Surrogate-model predictions

cubic LuMg(100) with an orthorhombic NiSi(111) overlayer was studied in ML-r²SCAN+rVV10, where its work of separation equals 3.76 J/m².
Within ML-r²SCAN+rVV10, monoclinic SrAl4O7(100) with a hexagonal Ti2InN(0001) overlayer (remark: this method failed a lab check: work of separation) is found to have a work of separation of 1.99 J/m².
monoclinic LaVO4(010) with an orthorhombic Ni2Si(101) overlayer was studied in ML-r²SCAN+rVV10 (remark: this method failed a lab check: work of separation), where its work of separation equals 1.01 J/m².
Within ML-r²SCAN+rVV10, cubic Bi2Ru2O7(111) with a cubic RuAl(111) overlayer is found to have a work of separation of 2.93 J/m².
orthorhombic Bi2Al4O9(010) with a hexagonal WC(10-11) overlayer was studied in ML-r²SCAN+rVV10 (remark: this method failed a lab check: work of separation), where its work of separation equals 1.62 J/m².
tetragonal CaMoO4(112) with a trigonal HfSe2(0001) overlayer was studied in ML-r²SCAN+rVV10, where its work of separation equals 0.25 J/m².
Within ML-r²SCAN+rVV10, cubic Co(111) with an orthorhombic NiB(010) overlayer is found to have a work of separation of 3.82 J/m².
Within ML-r²SCAN+rVV10, Fm-3m Ni(100) on I4/mmm Gd2BiO2(101) is found to have a work of separation of 1.99 J/m².
tetragonal CdAs2(100) with a hexagonal Ru(10-10) overlayer was studied in ML-r²SCAN+rVV10 (remark: this method failed a lab check: work of separation), where its work of separation equals 2.53 J/m².
cubic HfW2(110) with a hexagonal NiSb(10-10) overlayer was studied in ML-r²SCAN+rVV10, where its work of separation equals 3.9 J/m².
cubic SrS(100) with an orthorhombic NiB(010) overlayer was studied in ML-r²SCAN+rVV10 (remark: this method failed a lab check: work of separation), where its work of separation equals 1.01 J/m².
hexagonal NdGa2(0001) with a W(110) [Im-3m] overlayer was studied in ML-r²SCAN+rVV10, where its work of separation equals 3.6 J/m².
Pnma NiGe(001) on Fd-3m HfMo2(100) was studied in ML-r²SCAN+rVV10, where its work of separation equals 4.4 J/m².
Within ML-r²SCAN+rVV10, Li(110) on Ti-ended Ti2SnC(0001) (211 MAX structure) (remark: this method has passed no lab check, and failed one on pairs that react) is found to have a work of separation of 2.04 J/m².
Within ML-r²SCAN+rVV10, tetragonal BaTiO3(110) with a tetragonal CuBSe2(101) overlayer is found to have a work of separation of 1.09 J/m².
Ga(010) on top of Si3N4(10−10) (β-silicon nitride structure) was studied in ML-r²SCAN+rVV10 (remark: this method failed its lab check), where its work of separation equals 1.78 J/m².
Within ML-r²SCAN+rVV10, cubic ZnSe(110) with a cubic Mo3Al2C(110) overlayer (remark: this method failed a lab check: work of separation) is found to have a work of separation of 1.48 J/m².
Within ML-r²SCAN+rVV10, I-4 Ti3Ge(110) on P2/c ZnWO4(010) (remark: this method failed a lab check: work of separation) is found to have a work of separation of 2.15 J/m².
monoclinic Cu2SiS3(010) with a TiO2(101) [I4_1/amd] overlayer was studied in ML-r²SCAN+rVV10, where its work of separation equals 1.26 J/m².
Ce(001) on TaC(001) (rock salt structure) was studied in ML-r²SCAN+rVV10 (remark: this method has passed no lab check, and failed one on pairs that react), where its work of separation equals 2.43 J/m².
Pm-3m YbHg(111) on Fddd RuAl2(111) was studied in ML-r²SCAN+rVV10 (remark: this method failed a lab check: work of separation), where its work of separation equals 2.1 J/m².
Within ML-r²SCAN+rVV10, hexagonal Ho(10-11) with an orthorhombic ScGe(111) overlayer is found to have a work of separation of 2.27 J/m².
Within ML-r²SCAN+rVV10, orthorhombic PbBi2S4(001) with a cubic NaCl(100) overlayer is found to have a work of separation of 0.29 J/m².
Within ML-r²SCAN+rVV10, trigonal Ta2C(0001) with an orthorhombic IrGe(011) overlayer is found to have a work of separation of 4.27 J/m².
Within ML-r²SCAN+rVV10, cubic LaMg3(110) with a hexagonal V2AlC(0001) overlayer is found to have a work of separation of 3.02 J/m².
P4/mbm YB4(110) on Fm-3m Co2MnSi(111) was studied in ML-r²SCAN+rVV10, where its work of separation equals 4.14 J/m².
Within ML-r²SCAN+rVV10, cubic Tl2PtCl6(111) with a trigonal HfTe2(0001) overlayer (remark: this method failed a lab check: work of separation) is found to have a work of separation of 0.29 J/m².
cubic Na2Te(110) with a cubic BN(110) overlayer was studied in ML-r²SCAN+rVV10, where its work of separation equals 0.58 J/m².
Within ML-r²SCAN+rVV10, orthorhombic Ag3PS4(100) with a rhombohedral RbLuS2(0001) overlayer is found to have a work of separation of 0.46 J/m².
Within ML-r²SCAN+rVV10, cubic Mo3Si(111) with a hexagonal Nb3Se4(11-20) overlayer is found to have a work of separation of 2.18 J/m².
P4/mmm MnAl(001) on Pmc21 AlInN2(010) [wurtzite (10-10)] was studied in ML-r²SCAN+rVV10 (remark: this method failed a lab check: work of separation), where its work of separation equals 2.69 J/m².
Within ML-r²SCAN+rVV10, rhombohedral BaSiF6(11-20) with a cubic LaBi(100) overlayer (remark: this method failed a lab check: work of separation) is found to have a work of separation of 0.42 J/m².